amorphous 50Nb2O5-36.1TiO2-13.9La2O3 (mol%) | ML-r2SCAN (remark: a learned potential made the glass) | static dielectric constant: 25.3
amorphous Si0.58B0.24Ca0.18O1.389N0.208 | ML-r2SCAN (remark: a learned potential made the glass) | static dielectric constant: 5.99
amorphous 66.7TiO2-17.3La2O3-16Ta2O5 (mol%) | ML-r2SCAN (remark: a learned potential made the glass) | static dielectric constant: 25.3
amorphous P0.58Y0.42O1.462N0.412 | ML-r2SCAN (remark: a learned potential made the glass) | static dielectric constant: 10.5
amorphous Ge30Se24S46 | ML-r2SCAN (remark: a learned potential made the glass) | static dielectric constant: 6.33
amorphous Mo52Zr37Ba11 oxide | ML-r2SCAN (remark: a learned potential made the glass) | static dielectric constant: 15.2
amorphous WO2.654N0.231 | ML-r2SCAN (remark: a learned potential made the glass) | static dielectric constant: 12.9
amorphous Ga14Ge12S62Se12 | ML-r2SCAN (remark: a learned potential made the glass) | static dielectric constant: 7.5
amorphous 51.1SiO2-25.5ZnO-17ZrO2-6.4Y2O3 (mol%) | ML-r2SCAN (remark: a learned potential made the glass) | static dielectric constant: 9.8
amorphous Na90Si6As4 oxide | ML-r2SCAN (remark: a learned potential made the glass) | static dielectric constant: 8.6
amorphous C41Si49N10 (density 2.965 g/cm³) | ML-r2SCAN (remark: a learned potential made the glass) | static dielectric constant: 12.6
amorphous Zn45Ga35Zr20 oxide | ML-r2SCAN (remark: a learned potential made the glass) | static dielectric constant: 14.8